Estimates for ideal, clean interfaces

- AgMg (110) on top of PbWO4 (101): surrogate r2SCAN+rVV10 (remark: this method failed a lab check: a work of adhesion's change between two substrates) work of separation 0.81 J/m²